Surrogate-model predictions

Rh(111)/BeO(10−10) (wurtzite structure) stack by ML-estimated r2SCAN+rVV10 (remark: this method failed a lab check: a work of adhesion's change between two substrates) => reversible work per unit area to separate the interface into two free surfaces 0.95 J m⁻²
Pm-3n Nb3Te(110) on F-43m InSb(110) by ML-estimated r2SCAN+rVV10 (remark: this method failed a lab check: work of separation) => work per unit area to separate the interface into two free surfaces 2.87 J m⁻²
Sr₃BiN(110)/CaTiO₃(100) by ML-estimated r2SCAN+rVV10 => work per unit area to separate the interface into two free surfaces 0.94 J m⁻²
TlAsS₂(001)/CrN(100) by ML-estimated r2SCAN+rVV10 => work per unit area to separate the interface into two free surfaces 0.8 J m⁻²
Th(111)/PrB₆(111) by ML-estimated r2SCAN+rVV10 => work per unit area to separate the interface into two free surfaces 2.44 J m⁻²
P63/mmc SrIn2P2(0001) on P21/m TiS3(101) by ML-estimated r2SCAN+rVV10 => work per unit area to separate the interface into two free surfaces 1.1 J m⁻²
TbZn(110)/NiAs(10-11) by ML-estimated r2SCAN+rVV10 => work per unit area to separate the interface into two free surfaces 2.92 J m⁻²
TiB₂(0001)/MgPd(100) by ML-estimated r2SCAN+rVV10 => work per unit area to separate the interface into two free surfaces 4.3 J m⁻²
P6/mmm LaZn5(10-10) on Fm-3m Ca(100) by ML-estimated r2SCAN+rVV10 => work per unit area to separate the interface into two free surfaces 1.92 J m⁻²
CuAu(101)/SrO(110) (rock salt structure) stack by ML-estimated r2SCAN+rVV10 (remark: this method failed a lab check: a work of adhesion's change between two substrates) => reversible work per unit area to separate the interface into two free surfaces 1.16 J m⁻²
P63/mmc Cd(0001) on Fm-3m Al(110) by ML-estimated r2SCAN+rVV10 => work per unit area to separate the interface into two free surfaces 1.16 J m⁻²
WB₂(0001)/CaF₂(111) by ML-estimated r2SCAN+rVV10 (remark: this method failed a lab check: work of separation) => work per unit area to separate the interface into two free surfaces 0.56 J m⁻²
I41/amd Sn(100) on P4/mmm CoPt(100) by ML-estimated r2SCAN+rVV10 => work per unit area to separate the interface into two free surfaces 3.36 J m⁻²
Pm-3m YZn(110) on Pnnm RuSb2(010) by ML-estimated r2SCAN+rVV10 (remark: this method failed a lab check: work of separation) => work per unit area to separate the interface into two free surfaces 2.13 J m⁻²
K₃OI(100)/Bi₂TeO₆(010) by ML-estimated r2SCAN+rVV10 => work per unit area to separate the interface into two free surfaces 1.85 J m⁻²
BaZnF₄(010)/AlWO₄(20-1) by ML-estimated r2SCAN+rVV10 => work per unit area to separate the interface into two free surfaces 0.5 J m⁻²